crystal  space group  system  functional  remark  result
RaC(BO3)2  R-3m  -  ML-r²SCAN  -  effective mass of conduction electrons within the a–b plane 0.79 mₑ
CaNi$_2$InN  P4/mmm, No. 123  -  ML-r²SCAN  -  slope of ln(magnetic moment) vs. ln(volume) 4.22
Ge$_4$Se$_7$F$_2$  C222$_1$, No. 20  -  ML-r²SCAN  -  width of the widest forbidden frequency range between phonon bands 94 cm-1
Y$_2$Sc$_3$InCu$_6$As$_3$Se$_3$  P2$_1$/m, No. 11  -  ML-r²SCAN  -  Weiss constant θ 58 K
Os$_3$Al$_2$Ga$_2$Si  P$\bar{4}$n2, No. 118  -  ML-HSE06  -  predicted direct gap E$_g$^dir 1.24 eV
Mg$_2$AlCr$_3$O$_8$  R$\bar{3}$m, No. 166  -  ML-r²SCAN shifted to the HSE06 gap  -  n$_{⊥c}$ (λ = 589 nm) 1.95
LaPt$_{12}$Ga$_6$  Cmc2$_1$, No. 36  -  ML-r²SCAN  -  interband part of Im ε(ω) at a photon energy of 1 eV 40.2
Ca$_2$Cu$_3$O$_4$F$_2$  I4/mmm, No. 139  -  ML-r²SCAN  -  E 101 GPa
LaAu$_2$CuMg$_2$  Cmmm, No. 65  -  ML-r²SCAN  -  DOS at the Fermi level 0.520 per eV per atom
Sr16V8O31  P1  interstitial Li  ML-HSE06  further charges may be stable  (+/0) thermodynamic transition level below the conduction band edge 0.44 eV
Sr$_{18}$Cu$_7$NiBi$_{14}$  C2/m, No. 12  -  ML-r²SCAN+rVV10  -  SOC-corrected formation energy -0.77 eV per atom
N14H8S4  Cc  -  ML-r²SCAN+rVV10  -  hole DOS mass m$_{dh}$ 11.8 mₑ
WV$_6$Sn  P4/mmm, No. 123  -  ML-r²SCAN  -  single-crystal elastic constant C13 136 GPa
Cs$_3$Na$_3$B$_6$Br$_{16}$Cl$_8$  Pmmm, No. 47  -  ML-r²SCAN+rVV10  -  CB1–CB2 separation 0.07 eV
Sr$_5$Cu$_5$Zn$_2$  C2/m, No. 12  -  ML-r²SCAN  -  lowest plasmon energy 8.1 eV
ZrAlIr$_4$  P4/mmm, No. 123  -  ML-r²SCAN  -  A^U 0.50
pyrochlore Lu$_2$Ru$_2$O$_7$  -  -  ML-PBEsol+U  -  highest polar longitudinal optical phonon frequency 699 cm-1
PPo$_2$  Pnma, No. 62  -  ML-r²SCAN+rVV10  -  c-axis electron effective mass 0.60 mₑ
Mg$_3$HfTe$_2$F$_6$  P$\bar{3}$m1, No. 164  -  ML-r²SCAN shifted to the HSE06 gap  -  index of refraction for c-polarized light (589 nm) 2.00
Rb$_2$IrF$_6$  P$\bar{3}$m1, No. 164  -  ML-HSE06  -  reflectance in the transparent region below the gap 0.0423
LaFeIn$_{11}$  C2/m, No. 12  -  ML-r²SCAN  -  single-crystal elastic constant C44 18.3 GPa
Pb$_3$Ga$_3$SbTi$_2$O$_{14}$  P321, No. 150  -  ML-r²SCAN  -  SOC-corrected formation energy -2.12 eV per atom
BiAuSCl$_4$  I$\bar{4}$, No. 82  -  ML-r²SCAN shifted to the HSE06 gap + spin-orbit coupling  -  n$_{⊥c}$ (λ = 589 nm) 2.71
Zr$_6$H$_{12}$Cl$_4$N$_2$O$_2$Sn  P$\bar{1}$, No. 2  -  ML-HSE06  -  predicted lowest direct energy gap with spin–orbit effects 1.62 eV
TaAuW$_2$  P4mm, No. 99  -  ML-r²SCAN  -  dip reflectivity R$_{dip}$ 50.5 %
RbCsCa$_2$As$_2$  P4mm, No. 99  -  ML-r²SCAN+rVV10  -  hole DOS mass m$_{dh}$ 5.6 mₑ
KS  P2$_1$/c, No. 14  -  ML-HSE06  -  predicted direct gap E$_g$^dir 3.05 eV
amorphous Sn$_{0.64}$Mg$_{0.26}$Al$_{0.1}$O$_{1.69}$  -  -  ML-r²SCAN+rVV10  a learned potential made the glass  mean cationic coordination number ⟨CN⟩ 5.54
BiMoO$_4$Cl  Pca2$_1$, No. 29  at 300 K  ML-r²SCAN  -  lattice heat diffusivity 0.56 mm²/s
ZrSiSe(001) [P4/nmm]/B$_6$As(10$\bar{1}$1) [R$\bar{3}$m] stack  -  -  ML-r²SCAN+rVV10 with HSE06 band edges  this method failed a lab check  Φ$_{Bp}$ 2.29 eV
Mn6Be2NiPd  Cmcm  -  ML-r²SCAN  -  CIE 1976 lightness 77.9
MnCl$_2$  R$\bar{3}$m, No. 166  -  ML-r²SCAN+U+rVV10  -  single-crystal elastic constant C44 4.6 GPa